Machine-learning estimates, not calculations

formula, functional, remark, work of separation [J/m²]
Co2FeAl(110)/FeSe2(101) interface, ML-estimated r2SCAN+rVV10, this method failed a lab check: work of separation, 2.2
SrAg5(0001)/Al(110) interface, ML-estimated r2SCAN+rVV10, -, 1.9